Estimates, from a fitted model

Columns: ML-estimated temperature of fusion [K]; ML-estimated compression modulus [GPa]
CaMg4Nb2O12Ti = 1925, 150
Sb3.8As0.2 = 776, 40
AgLaO3Sr = 1749, 80
K2GeO3 (Cmc21) = 1261, 47
Ba9Ge38 (P63/mmc) = 946, 46
Cl6Rb3Tb = 1073, 16
CMg = 1835, 100
Br7CoK3Zn = 714, 16
CuLu = 1352, 80
CaFe5 = 1453, 100
As4GeK2Te3 = 836, 19
SbF5 (antimony pentafluoride) = 374, 14
NS3 = 359, 10
Rb0.4K0.6Cl = 943, 17
CdSi2 = 924, 69
Br5LaRb2 = 914, 16
Al4N = 1214, 100
TmBr3 (thulium(III) bromide) (R-3, no. 148) = 1175, 16
Pr0.3Ce2.7GaS0.87 = 1446, 56
Ni3Sr = 1332, 90
AlCs3O3 = 1092, 36
AgIn = 666, 68
Ho2AlNi3Pb = 1392, 100
BiCoS = 1141, 100
MgSi = 1164, 61
IF (iodine monofluoride) (Cmc21, no. 36) = 346, 12
Br9K3TbY = 950, 15
AlSe (aluminum monoselenide) = 1375, 30
Hf2N = 2890, 190
Cs0.9K0.1Cl = 879, 18
Pr26Sn9Ru8 (P4/mbm) = 1249, 55
K1.4B0.6S3 = 709, 16